Estimates from a network trained on simulations for known or invented materials (not first-principles results)

1. Ru4ZnGa2Sn(112) slab [P4/mmm, tetragonal]: an ML model of the study of adsorption in HSE06+D4 (starting from r²SCAN's structures) energy of adsorption of OH from the D4-corrected HSE06 hybrid functional -0.2 eV
2. Cu2PtAl(110) slab [P4mm, tetragonal]: ML-r²SCAN Ead of H using r²SCAN -0.4 eV
3. Ca6Hf6Mn4Zn5Ga9(011) slab [Cmm2, orthorhombic]: ML-r²SCAN Ead of F using r²SCAN -2.9 eV
4. chalcopyrite CuAlTe2(100) slab: an ML model of the study of adsorption in HSE06+D4 (starting from r²SCAN's structures) H adsorption energy (HSE06+D4) -0.1 eV